Surrogate-model predictions

Pnma Ni2Ge(100) on Pnma IrGe(001) / ML-estimated r²SCAN+rVV10 / work of separation (WoS): 2.64 J/m2
Fm-3m Co2MnSn(100) on Pm-3m SrZrO3(110) / ML-estimated r²SCAN+rVV10 (remark: this method failed a lab check: work of separation) / work of separation (WoS): 1.8 J/m2
hexagonal WC(10-10)/cubic Co2FeGa(100) interface / ML-estimated r²SCAN+rVV10 / work of separation (WoS): 5.42 J/m2
I4/mcm Co2B(110) on Pm-3n Mo3Si(100) / ML-estimated r²SCAN+rVV10 / work of separation (WoS): 5.1 J/m2
orthorhombic PtSi(011)/trigonal BaMg2As2(10-11) interface / ML-estimated r²SCAN+rVV10 (remark: this method failed a lab check: work of separation) / work of separation (WoS): 1.29 J/m2
I4/mcm Ba3SiO5(001) on Pca21 HfO2(100) / ML-estimated r²SCAN+rVV10 / work of separation (WoS): 1.53 J/m2
Pnma Sr2Sn(100) on I4/mmm Ba4Sb2O(001) / ML-estimated r²SCAN+rVV10 / work of separation (WoS): 0.97 J/m2
Fm-3m Pb(111) on P63mc AlN(0001)B / ML-estimated r²SCAN+rVV10 (remark: this method failed a lab check: work of separation) / work of separation (WoS): 1.37 J/m2
cubic Bi2Ru2O7(111)/InSe(0001) [P63/mmc] interface / ML-estimated r²SCAN+rVV10 (remark: this method failed a lab check: work of separation) / work of separation (WoS): 0.42 J/m2
orthorhombic W2C(010)/orthorhombic Al4CO4(110) interface / ML-estimated r²SCAN+rVV10 (remark: this method failed a lab check: work of separation) / work of separation (WoS): 2.02 J/m2
hexagonal Ti3Al(10-10)/tetragonal CuAl2(110) interface / ML-estimated r²SCAN+rVV10 / work of separation (WoS): 3.42 J/m2
Fm-3m Yb(110) on C2/c Ta2O5(100) / ML-estimated r²SCAN+rVV10 (remark: this method failed a lab check: work of separation) / work of separation (WoS): 1.41 J/m2
cubic ScAl3(100)/tetragonal Bi2O2Se(103) interface / ML-estimated r²SCAN+rVV10 (remark: this method failed a lab check: work of separation) / work of separation (WoS): 2.03 J/m2
tetragonal W2B(101)/cubic Na(110) interface / ML-estimated r²SCAN+rVV10 / work of separation (WoS): 1.5 J/m2
cubic PtSn2(110)/cubic RbAu(110) interface / ML-estimated r²SCAN+rVV10 (remark: this method failed a lab check: work of separation) / work of separation (WoS): 0.9 J/m2
cubic YZn(111)/tetragonal Mo5Ge3(110) interface / ML-estimated r²SCAN+rVV10 / work of separation (WoS): 2.94 J/m2
orthorhombic CaAg(001)/orthorhombic Cu2ZnSiS4(010) interface / ML-estimated r²SCAN+rVV10 (remark: this method failed a lab check: work of separation) / work of separation (WoS): 1.09 J/m2
tetragonal Cu2CdSnTe4(101)/monoclinic AlNbO4(20-1) interface / ML-estimated r²SCAN+rVV10 / work of separation (WoS): 0.39 J/m2
tetragonal NbIr(101)/hexagonal Zr(0001) interface / ML-estimated r²SCAN+rVV10 / work of separation (WoS): 4.5 J/m2
hexagonal Hf5Ge3(0001)/hexagonal AlTi4N3(0001) interface / ML-estimated r²SCAN+rVV10 / work of separation (WoS): 4.16 J/m2
tetragonal Ta5Si3(211)/cubic RbI(100) interface / ML-estimated r²SCAN+rVV10 (remark: this method failed a lab check: work of separation) / work of separation (WoS): 0.5 J/m2
orthorhombic YGe(001)/hexagonal V2AlC(10-10) interface / ML-estimated r²SCAN+rVV10 / work of separation (WoS): 1.59 J/m2
Tl(0001)–TaSi2(0001) interface / ML-estimated r²SCAN+rVV10 (remark: this method has passed no lab check, and failed one on pairs that react) / interfacial cleavage energy: 1.53 J/m2
rhombohedral AlF3(01-12)/tetragonal MgSb2O6(101) interface / ML-estimated r²SCAN+rVV10 / work of separation (WoS): 1.68 J/m2
P63/m Nb3Te4(10-10) on Fm-3m KF(100) / ML-estimated r²SCAN+rVV10 (remark: this method failed a lab check: work of separation) / work of separation (WoS): 0.71 J/m2
P63/mmc Cd(10-10) on P63/mmc Ru(10-11) / ML-estimated r²SCAN+rVV10 / work of separation (WoS): 3.03 J/m2
TiN(001)–NbSi2(11−21) interface / ML-estimated r²SCAN+rVV10 (remark: this method has passed no lab check, and failed one on pairs that react) / interfacial cleavage energy: 2.28 J/m2
cubic LiZn(111)/rhombohedral Ga2O3(01-12) interface / ML-estimated r²SCAN+rVV10 (remark: this method failed a lab check: work of separation) / work of separation (WoS): 1.74 J/m2
rhombohedral LaCuO2(01-12)/hexagonal WS2(0001) interface / ML-estimated r²SCAN+rVV10 / work of separation (WoS): 0.47 J/m2
orthorhombic BiTi8O7(010)/hexagonal LaBr3(10-10) interface / ML-estimated r²SCAN+rVV10 (remark: this method failed a lab check: work of separation) / work of separation (WoS): 0.57 J/m2
Pm-3m TiRu(110) on C2/m In2Si2O7(110) / ML-estimated r²SCAN+rVV10 (remark: this method failed a lab check: work of separation) / work of separation (WoS): 2.66 J/m2
cubic TbMg(100)/cubic YAg(110) interface / ML-estimated r²SCAN+rVV10 / work of separation (WoS): 2.13 J/m2